Calculated results with some random noise added

At the approximate hybrid DFT (HSE06) level, a defect pair of a boron-for-carbon substitution and an oxygen interstitial in 4H-SiC shows an E_bind (positive = bound) for (B_{C}–O_{i})• formed from B_{C}× + O_{i}• of 3.34 eV.
At the approximate hybrid DFT (HSE06) level, a defect pair of a nitrogen-for-oxygen substitution and a silicon-for-yttrium substitution in bixbyite Y2O3 shows a trap level Et − Ev (3+/2+) of 2.15 eV.
At the approximate DFT (r2SCAN) level, Ru migration by the interstitial mechanism in BAs [F-43m] (zinc-blende, charge 0, unpaired electrons: 2) shows a 3D migration energy barrier Em of 2.07 eV.
At the approximate hybrid DFT (HSE06) level, a defect pair of an aluminum-for-lanthanum substitution and a strontium-for-lanthanum substitution in hexagonal La2O3 [P-3m1] (remark: the host may rearrange around Al_La–Sr_La(+1)) shows an E_bind (positive = bound) for (Al_{La}–Sr_{La})• formed from Al_{La}• + Sr_{La}× of 0.67 eV.
According to approximate hybrid DFT (HSE06), C on N's site next to Cd on Ga's site in wurtzite GaN [P63mc] has a trap level Et − Ev (1-/2-) of 2.43 eV.
According to approximate hybrid DFT (HSE06), a defect pair of a magnesium-for-aluminum substitution and a nitrogen-for-oxygen substitution in alpha-Al2O3 [R-3c] (remark: Mg_Al–N_O(-2) is lower with its parts further apart) has an E_bind (positive = bound) for (Mg_{Al}–N_{O})′′ formed from Mg_{Al}′ + N_{O}′ of -0.59 eV.
According to approximate hybrid DFT (HSE06), a defect pair of a hafnium-site vacancy and a hydrogen interstitial in HfO2 [Pca21] (remark: the host may rearrange around v_Hf–H_i(0)) has a trap level Et − Ev (0/1-) of 1.64 eV.
According to approximate hybrid DFT (HSE06), a defect pair of an yttrium-for-hafnium substitution and an oxygen-site vacancy in ordered Hf0.5Zr0.5O2 [Pc] (alloy in an ordered configuration) has a trap depth Ec − Et (1-/3-) of 0.05 eV.
At the approximate hybrid DFT (HSE06) level, a defect pair of a nitrogen-for-oxygen substitution and a hydrogen interstitial in rhombohedral perovskite AlLaO3 shows a trap level Et − Ev (5+/4+) of 0.49 eV.
According to approximate hybrid DFT (HSE06), a defect pair of a lanthanum-for-zirconium substitution and a titanium-for-zirconium substitution in monoclinic ZrO2 [P21/c] (remark: the host may rearrange around La_Zr–Ti_Zr(+2); the host may rearrange around La_Zr(+1)) has an E_bind (positive = bound) for (La_{Zr}–Ti_{Zr})•• formed from La_{Zr}• + Ti_{Zr}• of 0.63 eV.
According to approximate hybrid DFT (HSE06), a defect pair of a tantalum-for-tin substitution and an oxygen-site vacancy in rutile SnO2 [P42/mnm] has an E_bind (positive = bound) for neutral defects of -0.22 eV.
At the approximate hybrid DFT (HSE06) level, a sulfur-for-oxygen substitution in bixbyite In2O3 shows a trap level Et − Ev (2+/0) of 1.61 eV.